Machine-learning estimates, not calculations

| Compound | Method | Remark | Work of separation [J/m²] |
|---|---|---|---|
| ruthenium diboride-type RuB2(210) covered by Ni(111) | surrogate r²SCAN+rVV10 | this method has passed no lab check, and failed one on pairs that react | 4.03 |
| orthorhombic perovskite-type LaScO3(100) covered by Al(111) | surrogate r²SCAN+rVV10 | this method failed a lab check: a work of adhesion's change between two substrates | 1.27 |
| cubic ZnAl2S4(110) with a rhombohedral Mo3Te4(11-20) overlayer | surrogate r²SCAN+rVV10 | this method failed a lab check: work of separation | 0.43 |
| rhombohedral Sb2Te2Se(0001) with a trigonal Ta2C(0001) overlayer | surrogate r²SCAN+rVV10 | this method failed a lab check: work of separation | 2.51 |
| tetragonal ZrH2(101) with a hexagonal Er(0001) overlayer | surrogate r²SCAN+rVV10 | - | 2.27 |
| tetragonal NbRu(101) with a tetragonal YSi2(001) overlayer | surrogate r²SCAN+rVV10 | - | 3.64 |
| Fm-3m Pb(111) on P-3m1 Hf2N2S(01-11) | surrogate r²SCAN+rVV10 | this method failed a lab check: work of separation | 0.59 |
| orthorhombic Ca3SiO(110) with a trigonal HfSe2(0001) overlayer | surrogate r²SCAN+rVV10 | - | 0.9 |
| TiSi2(111) [Fddd] with a hexagonal Zr5Si3(10-11) overlayer | surrogate r²SCAN+rVV10 | - | 3.11 |
| P4/mmm TiAlN2(001) [rock salt (100)] on P213 FeSi(100) | surrogate r²SCAN+rVV10 | this method failed a lab check: work of separation | 3.82 |
| tetragonal AgGaS2(101) with an orthorhombic SrNbO3(010) overlayer | surrogate r²SCAN+rVV10 | this method failed a lab check: work of separation | 1.21 |
| Pm-3m HfIr3(111) on C2/m NbSb2(10-1) | surrogate r²SCAN+rVV10 | - | 2.55 |
| rhombohedral LaAlO3(01-12) with a tetragonal Zr3Ge(100) overlayer | surrogate r²SCAN+rVV10 | this method failed a lab check: work of separation | 1.93 |
| tetragonal Sn(100) with a cubic TiRe(111) overlayer | surrogate r²SCAN+rVV10 | - | 3.37 |
| hexagonal Pt2Ge(10-10) with a tetragonal Mo5Si3(110) overlayer | surrogate r²SCAN+rVV10 | - | 4.03 |
| hexagonal Ti(0001) with an orthorhombic WP2(021) overlayer | surrogate r²SCAN+rVV10 | - | 4.55 |
| hexagonal Pt2Ge(10-10) with a tetragonal La2BiO2(103) overlayer | surrogate r²SCAN+rVV10 | - | 1.71 |
| Pm-3m ScAl3(111) on I4/mcm CuAl2(110) | surrogate r²SCAN+rVV10 | - | 2.36 |
| cubic TiC(100) with a tetragonal HfSiS(001) overlayer | surrogate r²SCAN+rVV10 | - | 0.43 |
| cubic Rh(111) with a rhombohedral Bi4Se3(0001) overlayer | surrogate r²SCAN+rVV10 | - | 1.69 |
| trigonal Ba3MgNb2O9(0001) with a cubic InTe(111) overlayer | surrogate r²SCAN+rVV10 | this method failed a lab check: work of separation | 0.92 |
| rhombohedral Ba3V2O8(0001) with a rhombohedral B13C2(0001) overlayer | surrogate r²SCAN+rVV10 | this method failed a lab check: work of separation | 1.71 |
| Al-terminated 211 MAX-type V2AlC(0001) covered by CuPd(110) | surrogate r²SCAN+rVV10 | this method has passed no lab check, and failed one on pairs that react | 4.15 |
| hexagonal NbAu2(11-20) with a hexagonal PdTe(10-10) overlayer | surrogate r²SCAN+rVV10 | - | 2.05 |
| orthorhombic SiB3(100) with a cubic Cu(111) overlayer | surrogate r²SCAN+rVV10 | this method failed a lab check: work of separation | 2.96 |
| Cmcm NiB(010) on Pnma TiB(001) | surrogate r²SCAN+rVV10 | - | 4.48 |
| monoclinic Cu6Sn5(001) with a tetragonal Hf3Si2(100) overlayer | surrogate r²SCAN+rVV10 | - | 3.25 |
| cubic TmMg(100) with a cubic LaSb(100) overlayer | surrogate r²SCAN+rVV10 | - | 1.59 |
| I4/mmm ZrH2(101) on Fm-3m ScS(100) | surrogate r²SCAN+rVV10 | - | 0.98 |
| monoclinic Pt6Si5(001) with a cubic Al(110) overlayer | surrogate r²SCAN+rVV10 | - | 2.8 |
| cubic LaSn3(100) with a cubic Li(110) overlayer | surrogate r²SCAN+rVV10 | - | 1.6 |
| rhombohedral RbNdS2(10-14) with a TiSi2(001) [Fddd] overlayer | surrogate r²SCAN+rVV10 | this method failed a lab check: work of separation | 0.82 |